formula & method & interfacial energy γ [J m⁻²] \\
\hline
VPt$_{3}$/ZnO(000-1) & ML-DFT (r2SCAN) & 1.13 \\
ScPt3 on AlGaSb2(110) & ML-DFT (r2SCAN) & 0.17 \\
ScAg$_{4}$/Ge(111) & ML-DFT (r2SCAN) & 0.27 \\
Ti5Si3 on GaN(0001) & ML-DFT (r2SCAN) & 0.38 \\
NbZn$_{3}$/InGaP$_{2}$(110) & ML-DFT (r2SCAN) & 0.84 \\
TaIr$_{3}$/Ga$_{2}$AsSb(001) & ML-DFT (r2SCAN) & 1.23 \\
Ti$_{3}$AlC$_{2}$/GaSb(001) & ML-DFT (r2SCAN) & -0.35 \\
Cr3Si on Ga2AsSb(110) & ML-DFT (r2SCAN) & 1.99 \\
TaMoN/Ga$_{2}$AsP(110) & ML-DFT (r2SCAN) & 0.57 \\
Ta$_{2}$Ni/In$_{2}$AsP(110) & ML-DFT (r2SCAN) & 0.54 \\
TaNi$_{3}$/c-BN(110) & ML-DFT (r2SCAN) & 3.89 \\
TaB$_{2}$/GaN(000-1) & ML-DFT (r2SCAN) & 0.08 \\
MgEr/Ge(001) & ML-DFT (r2SCAN) & -1.67 \\
EuSi2 on InAs(001) & ML-DFT (r2SCAN) & -0.30 \\
Ti2Ga on diamond(110) & ML-DFT (r2SCAN) & 2.74 \\
PtCoO2 on ZnO(0001) & ML-DFT (r2SCAN) & -0.22 \\
VNi$_{2}$Ga/GaP(001) & ML-DFT (r2SCAN) & 0.55 \\
FeCo$_{2}$Si/SiGe(110) & ML-DFT (r2SCAN) & 2.13 \\
LaGe/AlGaN$_{2}$(10-10) & ML-DFT (r2SCAN) & 0.80 \\
Ta$_{2}$Co/GaN(000-1) & ML-DFT (r2SCAN) & 0.99 \\
V2C on diamond(110) & ML-DFT (r2SCAN) & 4.05 \\
CoSi/c-BN(110) & ML-DFT (r2SCAN) & 4.30 \\
CuAl2 on 4H-SiC(0001) & ML-DFT (r2SCAN) & 1.59 \\
Ti$_{3}$AlC$_{2}$/β-Ga$_{2}$O$_{3}$(100) & ML-DFT (r2SCAN) & -3.65 \\